Ca₃Cu₄Ag₂Ge₃S₁₂ (Cc, monoclinic) by ML-r2SCAN -> electron effective mass 0.34 m0
BaLi₂YTcCl₁₀ (Cmcm, orthorhombic) by ML-r2SCAN -> electron effective mass 11.4 m0
BaLaGaTiO6 (P21/m) by ML-HSE06 with spin-orbit coupling where it matters, over all directions -> electron effective mass 2.17 m0
K4UO2(CO3)3 (C2/c) by ML-r2SCAN -> electron effective mass 44 m0